Surrogate-model predictions

Calculations on the Fe-vacancy pair (Feᵢ–Vac(B)) in h-BN [P6₃/mmc] with ML-DFT-HSE06 yield a binding energy (positive if they attract) (v_B(0) + Fe_i(+1) → v_B–Fe_i(+1)) of 4.63 eV. With surrogate DFT-HSE06, we obtain for the Hf-C pair (Hf(Zn)–C(O)) in wurtzite ZnO [P6₃mc] a binding energy (positive if they attract) (between neutral defects) of 1.97 eV. With ML-estimated DFT-HSE06, we obtain for the K-Fe pair (Kᵢ–Feᵢ) in A-type La₂O₃ a binding energy (positive if they attract) (Fe_i(0) + K_i(+1) → Fe_i–K_i(+1)) of 0.2 eV. Calculations on the Hf-Ag pair (Hf(Ga)–Ag(Ga)) in wurtzite GaN [P6₃mc] with ML-estimated DFT-HSE06 yield a binding energy (positive if they attract) (Fermi level at mid-gap) of 1.07 eV. Calculations on the Pd-F pair (Pd(Si)–F(C)) in 4H-SiC with ML-DFT-HSE06 yield a binding energy (positive if they attract) (F_C(+1) + Pd_Si(0) → F_C–Pd_Si(+1)) of 3.16 eV. With ML-DFT-HSE06, we obtain for the Fe-Ga pair (Feᵢ–Ga(O)) in alpha-quartz SiO₂ [P3₂21] a binding energy (positive if they attract) (Fermi level at mid-gap) of 2.21 eV. With ML-estimated DFT-HSE06, we obtain for the Cu-W pair (Cuᵢ–W(Hf)) in monoclinic HfO₂ a binding energy (positive if they attract) (W_Hf(+2) + Cu_i(+1) → W_Hf–Cu_i(+3)) of -0.03 eV. With ML-estimated DFT-HSE06, we obtain for the Co-Si pair (Coᵢ–Si(C)) in diamond (C) a binding energy (positive if they attract) (Fermi level at mid-gap) of -0.04 eV. With surrogate DFT-HSE06, we obtain for the H-Ge pair (Hᵢ–Ge(Mo)) in molybdenite (MoS₂) [P6₃/mmc] a binding energy (positive if they attract) (Ge_Mo(-2) + H_i(+1) → Ge_Mo–H_i(-1)) of 1.57 eV. With ML-predicted DFT-HSE06, we obtain for the Sn-Al pair (Sn(Hf)–Al(Si)) in zircon-type HfSiO₄ a binding energy (positive if they attract) (between neutral defects) of 0.21 eV. Calculations on the W-Ca pair (W(Hf)–Ca(Zr)) in hafnium zirconium oxide (HfZrO₄) [Pc] (an ordered alloy) with ML-estimated DFT-HSE06 yield a binding energy (positive if they attract) (Fermi level at mid-gap) of 0.93 eV. Calculations on the K-C pair (Kᵢ–Cᵢ) in w-AlN with ML-predicted DFT-HSE06 yield a binding energy (positive if they attract) (between neutral defects) of 3.3 eV. Calculations on vanadium (V, which isn't a vacancy) on Si's site next to interstitial F in zinc-blende SiGe [F-43m] (an ordered alloy) with ML-estimated DFT-HSE06 yield a binding energy (positive if they attract) (Fermi level at the valence band's top) of 0.31 eV. Calculations on interstitial Cu next to interstitial Cu in CaF2 [Fm-3m] with ML-predicted DFT-HSE06 yield a binding energy (positive if they attract) (Fermi level at the conduction band's bottom) of 0.12 eV. With surrogate DFT-HSE06, we obtain for the O-As pair (O(P)–As(P)) in zinc-blende GaP a binding energy (positive if they attract) (Fermi level at mid-gap) of 0.15 eV. Calculations on the O-As pair (O(Si)–As(Si)) in Si-I with surrogate DFT-HSE06 yield a binding energy (positive if they attract) (As_Si(+1) + O_Si(-1) + e⁻ → As_Si–O_Si(-1)) of 1.76 eV. With ML-predicted DFT-HSE06, we obtain for As on O's site next to Sr on Al's site in theta-Al2O3 [C2/m] a binding energy (positive if they attract) (As_O(+1) + Sr_Al(-1) → As_O–Sr_Al(0)) of 1.36 eV. Calculations on the Co-Ge pair (Coᵢ–Ge(In)) in zinc-blende InP [F4̄3m] with ML-predicted DFT-HSE06 yield a binding energy (positive if they attract) (Ge_In(+1) + Co_i(+1) → Ge_In–Co_i(+2)) of -0.31 eV. With ML-DFT-HSE06, we obtain for the vacancy-Hf pair (Vac(O)–Hf(Zn)) in indium gallium zinc oxide (InGaZnO₄) [P2/m] (an ordered alloy) a binding energy (positive if they attract) (Hf_Zn(+2) + v_O(0) → Hf_Zn–v_O(+2)) of -0.2 eV. Calculations on the Li-Sr pair (Liᵢ–Sr(Zr)) in monoclinic ZrO₂ with ML-predicted DFT-HSE06 yield a binding energy (positive if they attract) (Fermi level at mid-gap) of 0.59 eV. Calculations on the Sc-Nb pair (Sc(La)–Nb(Al)) in rhombohedral perovskite LaAlO₃ with ML-DFT-HSE06 yield a binding energy (positive if they attract) (Fermi level at mid-gap) of 0.25 eV. Calculations on the Mn-vacancy pair (Mnᵢ–Vac(N)) in β-Si₃N₄ with ML-DFT-HSE06 yield a binding energy (positive if they attract) (v_N(-1) + Mn_i(+1) → v_N–Mn_i(0)) of 3.59 eV. Calculations on Mo on Zr's site next to P on Si's site in ZrSiO4 [I41/amd] with surrogate DFT-HSE06 yield a binding energy (positive if they attract) (Mo_Zr(+1) + P_Si(+1) → Mo_Zr–P_Si(+2)) of -0.21 eV. With surrogate DFT-HSE06, we obtain for the Nb-Li pair (Nb(Mg)–Li(Mg)) in magnesium oxide (MgO) [Fm3̄m] a binding energy (positive if they attract) (between neutral defects) of 5.55 eV.